ML-r²SCAN predicts that Cu2TiO4 (P21) has a hole eff. mass of 5.7 m₀.

ML-r²SCAN predicts that YTi3InBi2O12 (P2_12_12) has a hole eff. mass of 3.5 m₀.

ML-r2SCAN+rVV10 predicts that MgHgGe2P4 (I-4) has a hole eff. mass of 0.48 m₀.

ML-r2SCAN+rVV10 gives Ba2SiSe4 (P2_1/m) a hole eff. mass of 0.85 m₀.

ML-r2SCAN+rVV10 predicts that CaYAgTe2S (Cmcm) has a hole eff. mass of 0.56 m₀.

ML-r2SCAN+rVV10 gives Ca8PNF10 (P-1) a hole eff. mass of 5.2 m₀.

ML-r2SCAN+U predicts that Na2MnCrF7 (P-1) has a hole eff. mass of 15.3 m₀.

ML-r2SCAN+rVV10 gives C9H20Cl2O4Zr (P-1) a hole eff. mass of 11.1 m₀.

ML-r²SCAN gives aluminum orthotantalate (AlTaO4) (P2_1/c) a hole eff. mass of 1.92 m₀.

ML-r2SCAN+rVV10 gives NaRh(C2O4)F·H2O (P-1) a hole eff. mass of 6.6 m₀.

ML-r²SCAN gives NaSr16Ag7Cl8O16 (Cc) a hole eff. mass of 5.5 m₀.

ML-r2SCAN+rVV10 predicts that P18H8Nb2N4O4 (P-1) has a hole eff. mass of 2.32 m₀.

an ML model of a calculation of effective masses (r2SCAN on HSE06's structure, without spin-orbit coupling) predicts that AcYS3 (Pnma) has an average hole effective mass of 0.87 m₀.

ML-HSE06 with spin-orbit coupling where it matters, averaged at 300 K, over all directions predicts that La2Al3SbS8 (P6_3/mcm) has an average hole effective mass (HSE06) of 1.59 m₀.

ML-r²SCAN gives trizinc diborate (Zn3(BO3)2) (P-1) a hole eff. mass of 3.6 m₀.

ML-r2SCAN+rVV10 predicts that CsKAgNbS4 (I-4) has a hole eff. mass of 1.44 m₀.

ML-r²SCAN gives Li4BeAl4Cd3F24 (P1) a hole eff. mass of 20.8 m₀.

ML-HSE06 with spin-orbit coupling where it matters, averaged at 300 K, over all directions gives CdZn4Se5 (I-4m2) an average hole effective mass (HSE06) of 0.71 m₀.

ML-r2SCAN+U+rVV10 gives CdCo5MnO12 (P1) a hole eff. mass of 4.8 m₀.

ML-r2SCAN+rVV10 predicts that KYSnCl6 (P312) has a hole eff. mass of 6.8 m₀.

ML-r²SCAN gives Sr2PO3N (Pnma) a hole eff. mass of 1.64 m₀.

ML-r2SCAN+U+rVV10 predicts that FeAsCl8 (R-3) has a hole eff. mass of 7.1 m₀.

ML-r2SCAN+rVV10 gives Rb2TaNiTe4 (Fddd) a hole eff. mass of 4.0 m₀.

ML-r2SCAN+rVV10 predicts that AuAlS2 (Pccm) has a hole eff. mass of 0.48 m₀.